crystal	space group	system	functional	remark	result
Cs5CuO2S	P4/mmm	-	ML-r2SCAN+rVV10	-	electron effective mass m* 0.8 m_e
MgBe3Te4	I-42m	-	ML-r2SCAN+rVV10	-	formation energy -0.6 eV per atom
amorphous silicon strontium magnesium oxynitride (Si0.68Sr0.2Mg0.12O1.44N0.16)	-	-	an ML model of a learned potential	-	specific mass 2.9 g/cm^3
Hf(0001) on Zr-ended SrZrO3(101) (orthorhombic perovskite structure)	-	-	ML-r2SCAN+rVV10	this method failed a lab check	work of separation (WoS) 2.0 J/m2
amorphous Si0.71Ta0.16La0.13O2.02	-	-	ML-HSE06	a learned potential made the glass	estimated electronic band gap taking tail states into account 5.4 eV
BaAuSn2	Cmcm	(110) slab	ML-RPBE	-	adsorption energy of atomic nitrogen at the GGA-RPBE level 0.9 eV
Ce3InTe2	Immm	(031) slab	ML-r2SCAN+rVV10	-	E_surf 0.8 J/m2
ZnGeSiO5	R3	-	ML-r2SCAN	-	electronic contribution to the dielectric constant from r2SCAN 3.1
crystalline MoAlN2 deposited on HfSiO4	-	-	ML-r2SCAN	a learned potential made the glass; this method failed a lab check	effective work function (EWF) 3.9 eV
Gd4Te7	P2	-	ML-HSE06	-	estimated bandgap 0.0 eV
P-3m1 SrMg2As2(0001) on F-43m InP(111)B	-	-	ML-r2SCAN+rVV10 with HSE06 band edges	-	VBM of SrMg2As2 relative to InP 0.0 eV
Ta3ZnCoB3	Pnnm	(130) slab	an ML model of the study of adsorption in HSE06+D4 (starting from r2SCAN's structures)	-	HSE06+D4 adsorption energy of nitrogen -2.2 eV
LuPaO4	C2/c	nitrogen incorporated on the oxygen sublattice	ML-HSE06	further charges may be stable	(0/-) acceptor level above the valence band 1.8 eV
In2GaP3	I-4m2	Ga migration by the vacancy mechanism, charge: 3, path: the easiest	ML-r2SCAN on a learned potential's paths	-	migration energy ΔEm 2.1 eV
amorphous Si0.7Mg0.23Ta0.04Y0.03O1.78	-	-	an ML model of a learned potential	-	specific mass 2.7 g/cm^3
MnSnBiS4	C2/m	(110) slab	an ML model of the study of adsorption in HSE06 (starting from r2SCAN+rVV10's structures)	-	energy of adsorption of CO from the Heyd–Scuseria–Ernzerhof (HSE06) functional -0.2 eV